Estimated by a model fitted to DFT

According to ML-predicted HSE, a complex of a F-on-O substitution and an interstitial Cu atom in α-Al$_2$O$_3$ (R$\bar{3}$c, rhombohedral) has a complex binding energy (positive if bound) for (F$_\text{O}$-Cu$_\text{i}$)[0] from F$_\text{O}$[+1] + Cu$_\text{i}$[-1] of 1.78 eV.

According to estimated HSE, a complex of a Mo-on-Hf substitution and an interstitial Ni atom in m-HfO$_2$ has a complex binding energy (positive if bound) for (Mo$_\text{Hf}$-Ni$_\text{i}$)[+2] from Mo$_\text{Hf}$[+1] + Ni$_\text{i}$[+1] of 0.09 eV.

According to ML-predicted HSE, migration of the As$_\text{C}$–V$_\text{C}$ pair in 3C-SiC (+3 charge state) has a migration barrier of 6.39 eV.

At the ML-HSE level, C on As's site next to interstitial Li in zinc-blende AlAs (F-43m) shows a complex binding energy (positive if bound) for p-type limit, E$_F$ = E$_v$ of 0.43 eV.